Estimated by a model fitted to DFT

[surrogate r2SCAN] C (Fd-3m), Ti migration by the vacancy mechanism, diamond-cubic, on C's site, paired with a vacancy of C, charge 0: migration barrier = 8.8 eV
[surrogate r2SCAN] fcc Au, migration of the Be_Au–V_Au pair: migration barrier = 0.32 eV
[ML-estimated r2SCAN] bixbyite In₂O₃, W interstitial migration, 6+ charge state: migration barrier = 1.8 eV
[ML-estimated HSE06] wurtzite AlN, Hf interstitial migration, 4+ charge state: migration barrier = 1.86 eV